Surrogate-model predictions

Ga2O3 [C2/m], As migration by the interstitial mechanism, β-phase, charge -1; ML-HSE06; migration barrier 0.53 eV
SiC [F-43m, #216], interstitial vanadium diffusion, 3C, +3 charge state; ML-predicted HSE06; migration barrier 3 eV
Al2O3 [C2/m, #12], interstitial carbon (C_i) diffusion, θ-phase, neutral; ML-estimated r2SCAN; migration barrier 1.5 eV
ordered Hf0.5Zr0.5O2 [Pc, #7], interstitial manganese (Mn_i) diffusion, ordered ferroelectric, +1 charge state; ML-estimated r2SCAN; migration barrier 2.04 eV
GeO2 [P3_121, #152], interstitial boron (B_i) diffusion, α-quartz, +3 charge state; estimated r2SCAN; migration barrier 0.79 eV
TiN [Fm-3m, #225], vacancy-assisted diffusion of substitutional hafnium on titanium sites, rock-salt; ML-r2SCAN; migration barrier 4.51 eV
ZnTe [F-43m, #216], vacancy-assisted diffusion of substitutional sulfur on tellurium sites, zinc-blende, +2 charge state; estimated HSE06; migration barrier 1.44 eV
C [Fd-3m, #227], interstitial rhenium (Re_i) diffusion, diamond-cubic, +1 charge state; surrogate r2SCAN; migration barrier 3.62 eV
CdTe [F-43m, #216], interstitial carbon (C_i) diffusion, zinc-blende, +2 charge state; estimated HSE06; migration barrier 0.93 eV
HfSiO4 [I4_1/amd, #141], interstitial vanadium diffusion, zircon-type, +5 charge state; ML-r2SCAN; migration barrier 1.09 eV
InGaZnO4 [P2/m, #10], interstitial yttrium (Y_i) diffusion, ordered crystalline, +3 charge state; estimated r2SCAN; migration barrier 1.52 eV
ZrN [Fm-3m, #225], vacancy-assisted diffusion of substitutional silver on nitrogen sites, rock-salt; surrogate r2SCAN; migration barrier 3.75 eV